a-Al₂₈.₇Y₉.₁P₁.₆O₆₀.₆ | ML-r2SCAN+rVV10 (remark: a learned potential made the glass) | ΔE_form -3.35 eV atom⁻¹
monoclinic C₁₅H₁₃FGd₂O in No. 5 | ML-r2SCAN+rVV10 | m_h 7.8 m_e
rhombohedral Mg₃SeO₆ in No. 148, neutral O vacancy defect, O-rich regime | ML-r2SCAN | E_f 3.20 eV
WHf on Si(111) | ML-r2SCAN | interfacial energy γ 0.05 J m-2